V3Pd on AlSb(001) was studied in ML-r²SCAN, where its interfacial energy per unit area (γ_int) equals 0.7 J m⁻².
WGe2 on Si(111), with segregated S was studied in ML-r²SCAN, where its interfacial energy per unit area (γ_int) equals 0.9 J m⁻².
Within ML-r²SCAN, Ir2P on InAlP2(110) is found to have an interfacial energy per unit area (γ_int) of 0.7 J m⁻².
Within ML-r²SCAN, CdTe(110) contacted by Ta2Ni is found to have an interfacial energy per unit area (γ_int) of 1.1 J m⁻².
Within ML-r²SCAN, CaAl2 on Ge(001) is found to have an interfacial energy per unit area (γ_int) of 0.1 J m⁻².
AlSb(001) contacted by LaC2 was studied in ML-r²SCAN, where its interfacial energy per unit area (γ_int) equals -0.2 J m⁻².
CdS(000-1) contacted by PtSi was studied in ML-r²SCAN, where its interfacial energy per unit area (γ_int) equals 0.9 J m⁻².
Ge(111) contacted by RhO2 was studied in ML-r²SCAN, where its interfacial energy per unit area (γ_int) equals -2.7 J m⁻².
GaN(10-10) contacted by Hf was studied in ML-r²SCAN, where its interfacial energy per unit area (γ_int) equals -2.6 J m⁻².
Within ML-r²SCAN, H-terminated diamond(110) contacted by V3Pt is found to have an interfacial energy per unit area (γ_int) of 1.7 J m⁻².
InGaP2(001) contacted by FeGe was studied in ML-r²SCAN, where its interfacial energy per unit area (γ_int) equals 1.3 J m⁻².
InP(001) contacted by YTe was studied in ML-r²SCAN, where its interfacial energy per unit area (γ_int) equals -0.4 J m⁻².